At the ML-r²SCAN+rVV10 with HSE06 band edges level, the interface between zinc(0001) and bixbyite-structured indium oxide (110) shows an electron barrier of -0.18 eV.
According to ML-r²SCAN+rVV10 with HSE06 band edges, the interface between thallium(0001) and 4H-structured silicon carbide (11−20) has an electron barrier of 1.54 eV.
At the ML-r²SCAN+rVV10 with HSE06 band edges level, Bi(0001) on LaAlO3(10−10) (rhombohedral perovskite structure) shows an electron barrier of 2.05 eV.
According to ML-r²SCAN+rVV10 with HSE06 band edges, the interface between molybdenum(110) and calcium stannate (001) has an electron barrier of 0.17 eV.